Estimated by a model fitted to DFT

According to ML-HSE, the complex formed by an As dopant on a Si site and a Ba dopant on a Si site in quartz (O2Si) (P3_221, no. 154) (remark: shallow levels aren't counted) has a (2-/-) level relative to the valence band maximum of 6.35 eV.